Estimates from a network trained on simulations for possibly hypothetical materials (not first-principles results)

ML-r2SCAN meta-GGA run on NaNd3Ga3Si3Ge4 in R3m, Ge/Na site exchange, charge: 0 finished: energy required to interchange two atoms on nearby lattice sites = 1.72 eV